Approximate values from a learned model for materials that may not exist (not calculations).

ML-r2SCAN+rVV10 with HSE06 band edges predicts that the TiC (100)–monolayer SnS interface (remark: this method failed a lab check) has an electron barrier of 1.4 eV.
ML-r2SCAN+rVV10 with HSE06 band edges gives the Cu (110)–monolayer α-In₂Se₃ (tetrahedral In down) interface (remark: this method failed a lab check) an electron barrier of 0.2 eV.
ML-r2SCAN+rVV10 with HSE06 band edges gives the Pd (110)–monolayer PtSe₂ interface (remark: this method failed a lab check) an electron barrier of 1.1 eV.
ML-r2SCAN+rVV10 with HSE06 band edges gives the CoSi₂ (111)–monolayer HfS₂ interface (remark: this method failed a lab check) an electron barrier of 0.4 eV.
ML-r2SCAN+rVV10 with HSE06 band edges gives the Mg (0001)–monolayer WSi₂N₄ interface (remark: this method failed a lab check) an electron barrier of 0.7 eV.
ML-r2SCAN+rVV10 with HSE06 band edges predicts that the NiSi₂ (110)–monolayer arsenene interface (remark: this method failed a lab check) has an electron barrier of 0.7 eV.
ML-r2SCAN+rVV10 with HSE06 band edges predicts that the Mg (0001)–monolayer WS₂ interface (remark: this method failed a lab check) has an electron barrier of 0.4 eV.
ML-r2SCAN+rVV10 with HSE06 band edges predicts that monolayer PdSe2 on Pd(111) (remark: this method failed a lab check) has an electron barrier of 1.0 eV.
ML-r2SCAN+rVV10 with HSE06 band edges predicts that the ZrSiSe–monolayer GaS interface (remark: this method failed a lab check) has an electron barrier of 1.4 eV.
ML-r2SCAN+rVV10 with HSE06 band edges predicts that the Au (111)–monolayer WSi₂N₄ interface (remark: this method failed a lab check) has an electron barrier of 1.6 eV.
ML-r2SCAN+rVV10 with HSE06 band edges gives the NbS₂–monolayer PdS₂ interface (remark: this method failed a lab check) an electron barrier of 1.7 eV.
ML-r2SCAN+rVV10 with HSE06 band edges predicts that monolayer SnSe2 on ZrSiSe (remark: this method failed a lab check) has an electron barrier of 0.2 eV.
ML-r2SCAN+rVV10 with HSE06 band edges predicts that monolayer ZrNCl on Ag(111) (remark: this method failed a lab check) has an electron barrier of 0.1 eV.
ML-r2SCAN+rVV10 with HSE06 band edges predicts that the TiSe₂–monolayer SnS interface (remark: this method failed a lab check) has an electron barrier of 1.9 eV.
ML-r2SCAN+rVV10 with HSE06 band edges gives the Ti₃C₂Cl₂–monolayer BiOBr interface (remark: this method failed a lab check) an electron barrier of -0.2 eV.
ML-r2SCAN+rVV10 with HSE06 band edges gives the CoSi₂ (111)–monolayer GaTe interface (remark: this method failed a lab check) an electron barrier of 1.3 eV.
ML-r2SCAN+rVV10 with HSE06 band edges predicts that the NbS₂–monolayer WSi₂N₄ interface (remark: this method failed a lab check) has an electron barrier of 2.4 eV.
ML-r2SCAN+rVV10 with HSE06 band edges predicts that the Os (101̄0)–monolayer GaTe interface (remark: this method failed a lab check) has an electron barrier of 0.9 eV.
ML-r2SCAN+rVV10 with HSE06 band edges predicts that monolayer h-BN on As(01-12) (remark: this method failed a lab check) has an electron barrier of 3.3 eV.
ML-r2SCAN+rVV10 with HSE06 band edges predicts that the As (0001)–monolayer Sb₂Te₃ interface (remark: this method failed a lab check) has an electron barrier of -0.1 eV.
ML-r2SCAN+rVV10 with HSE06 band edges predicts that the As (011̄2)–monolayer PdS₂ interface (remark: this method failed a lab check) has an electron barrier of 0.6 eV.
ML-r2SCAN+rVV10 with HSE06 band edges gives the Re (0001)–monolayer InSe interface (remark: this method failed a lab check) an electron barrier of 0.7 eV.
ML-r2SCAN+rVV10 with HSE06 band edges predicts that the NbSe₂–monolayer SnSe₂ interface (remark: this method failed a lab check) has an electron barrier of 0.6 eV.
ML-r2SCAN+rVV10 with HSE06 band edges predicts that the As (0001)–monolayer BiOI interface (remark: this method failed a lab check) has an electron barrier of -0.2 eV.
ML-r2SCAN+rVV10 with HSE06 band edges predicts that the Mg (101̄0)–monolayer HfS₂ interface (remark: this method failed a lab check) has an electron barrier of 0.2 eV.
ML-r2SCAN+rVV10 with HSE06 band edges gives monolayer GaTe on In(001) (remark: this method failed a lab check) an electron barrier of 0.5 eV.
ML-r2SCAN+rVV10 with HSE06 band edges gives the Cd (101̄0)–monolayer SnS₂ interface (remark: this method failed a lab check) an electron barrier of 0.1 eV.
ML-r2SCAN+rVV10 with HSE06 band edges predicts that the TiTe₂–monolayer GeS interface (remark: this method failed a lab check) has an electron barrier of 1.8 eV.
ML-r2SCAN+rVV10 with HSE06 band edges predicts that the Mg (0001)–monolayer antimonene interface (remark: this method failed a lab check) has an electron barrier of 0.7 eV.
ML-r2SCAN+rVV10 with HSE06 band edges gives monolayer WSe2 on Ti(10-11) (remark: this method failed a lab check) an electron barrier of 0.8 eV.
ML-r2SCAN+rVV10 with HSE06 band edges predicts that the WSi₂ (110)–monolayer WSe₂ interface (remark: this method failed a lab check) has an electron barrier of 0.6 eV.
ML-r2SCAN+rVV10 with HSE06 band edges gives the In (101)–monolayer MoSSe (Se side down) interface (remark: this method failed a lab check) an electron barrier of 0.5 eV.